Machine-learning estimates, not calculations

With estimated r2SCAN, we obtain for interstitial Pd atoms [0] in monoclinic HfO2 an energy barrier for diffusion (excluding formation) of 2.37 eV.